Estimates only: a machine-learned model predicted what each named method would give, and no value below is a calculation or measurement. Some random noise has been added.

Q: What is the estimated r2SCAN work of separation after relaxation for Sn(100)/VN(001) (rock salt structure) with 1.2e15 atoms/cm² of Si between film and substrate (remark: not checked against measurements)? A: 0.9 J/m2.
Based on estimated HSE06, the pair binding strength (energy by which the neutral pair lies below its separate neutral constituents) for an interstitial S atom and substitutional Au on the Y site on neighbouring sites in bixbyite Y2O3 is estimated at about 1.9 eV.
For the Sb(0001)/Al2O3(100) (β-gallia structure) junction incorporating O impurities at 4.1e14 cm⁻² (remark: not checked against measurements), the estimated r2SCAN interfacial work of separation (both surfaces relaxed, impurity retained by the one that binds it more strongly) is 0.5 J/m2.
For reference, the estimated r2SCAN segregation energy (minimum dopant energy over interface sites minus its energy within the semiconductor) for Al on Ge(001) with the W_i defect at the interface (remark: an idealized interface) is -4.49 eV.
Estimated r2SCAN predicts the segregation energy (minimum dopant energy over interface sites minus its energy within the semiconductor) for a single Cr interstitial at the interface of amorphous Al0.6Ti0.4O1.7 on Si(001) (remark: an idealized interface; a learned potential made the glass) to be about 0.13 eV.
For the V(110)/NiSi2(110) (fluorite structure) interface after the addition of N at an areal density of 4.9 nm^-2 (remark: this method has passed no lab check, and failed one on pairs that react), the estimated r2SCAN+rVV10 relaxed work of separation is 3.0 J/m².
Turning to an interstitial Fe atom in the interfacial region of LaOs2 (relaxed from COD 1537874)/Si(111) (remark: an idealized interface), the estimated r2SCAN dopant segregation energy (positive if the dopant prefers the semiconductor interior to every interface site) amounts to -2.3 eV.
Here the neutral-state binding energy for one Ni atom in place of a host Ge atom next to the Mn_i defect in SiGe, ordered as zinc blende (the real alloy is random) is given by estimated HSE06 as 1.7 eV.
Question: For a complex of the Cl interstitial and an interstitial O atom at nearest-neighbour separation in C (remark: all defects neutral), what is the pair binding energy in estimated HSE06? Answer: about 3.3 eV.
Q: What is the estimated r2SCAN relaxed work of separation (cost per unit area of detaching the film, with the impurity on the more favourable face) for Ti(0001) deposited over 4.0 atoms/nm² of N on ScN(001) (rock salt structure) (remark: not checked against measurements)? A: 3.0 J/m².
The value we adopt for the estimated r2SCAN+rVV10 work of separation after relaxation of Ir(111) bonded to fluorite-type SrF2(110) with B impurities at 4.3e14 cm⁻² in between (remark: this method failed a lab check: a work of adhesion's change between two substrates) is about 1.2 J/m².
